Values estimated by a neural network (not calculations):

Ga on Zr's site in Zr3Sn2S8 (C2/m) (in the growth that favours it most) was studied in ML-r²SCAN+rVV10 with HSE06 band edges (remark: further charges may be stable), where its formation energy ΔEf with the Fermi level at the center of the bandgap equals 0.6 eV.
Within ML-r²SCAN with HSE06 band edges, a native Sr interstitial in Sr2PO3N (Pnma, #62) (in the growth limit that most favours this defect) (remark: further charges may be stable) is found to have a formation energy ΔEf with the Fermi level at the center of the bandgap of 5.7 eV.
Within ML-r²SCAN with HSE06 band edges, C vacancy in AgC3O3N2H3S (P21/c) (in the growth that favours it most) (remark: further charges may be stable) is found to have a formation energy ΔEf with the Fermi level at the center of the bandgap of 0.9 eV.
Within ML-r²SCAN with HSE06 band edges, a native Sr interstitial in K2Ba8Sr2SiO14 (P21/c, #14) (in the growth limit that most favours this defect) (remark: further charges may be stable) is found to have a formation energy ΔEf with the Fermi level at the center of the bandgap of 2.6 eV.
Interstitial H in InGeSe (R-3m) (in the growth that favours it most) was studied in ML-r²SCAN+rVV10 with HSE06 band edges (remark: further charges may be stable), where its formation energy ΔEf with the Fermi level at the center of the bandgap equals 1.6 eV.
Within ML-r²SCAN with HSE06 band edges, interstitial H in Na2TaNbO6 (R3) (in the growth that favours it most) (remark: further charges may be stable) is found to have a formation energy ΔEf with the Fermi level at the center of the bandgap of 0.0 eV.
Within ML-r²SCAN with HSE06 band edges, a Zr substitutional on La in La3YO6 (lanthanum yttrium oxide) (R-3, #148) (in the growth limit that most favours this defect) (remark: further charges may be stable) is found to have a formation energy ΔEf with the Fermi level at the center of the bandgap of -0.8 eV.
Interstitial O in C14H12Cl2O2 (P-1) (in the growth that favours it most) was studied in ML-r²SCAN with HSE06 band edges (remark: further charges may be stable), where its formation energy ΔEf with the Fermi level at the center of the bandgap equals 1.5 eV.
Within ML-r²SCAN with HSE06 band edges, a Bi vacancy defect in HfRhBi intermetallic (F-43m, #216) (in the growth limit that most favours this defect) (remark: further charges may be stable) is found to have a formation energy ΔEf with the Fermi level at the center of the bandgap of 4.4 eV.
Within ML-r²SCAN with HSE06 band edges, a S vacancy defect in CaMnSiS4 (Ama2, #40) (in the growth limit that most favours this defect) (remark: further charges may be stable) is found to have a formation energy ΔEf with the Fermi level at the center of the bandgap of 1.9 eV.
Within an ML model of the study of a defect (r²SCAN+rVV10, against HSE06's band edges, with one trapped carrier's self-interaction removed), a Sb substitutional on Se in Na3PSe4 (I-43m, #217) (remark: further charges may be stable) is found to have a ΔHf of the defect at EF = E_VBM + Eg/2 in its most favorable growth limit of 2.0 eV.
An Y substitutional on S in KScS2 (potassium scandium sulfide) (R-3m, #166) was studied in an ML model of the study of a defect (r²SCAN, against HSE06's band edges, with one trapped carrier's self-interaction removed) (remark: further charges may be stable), where its ΔHf of the defect at EF = E_VBM + Eg/2 in its most favorable growth limit equals 2.3 eV.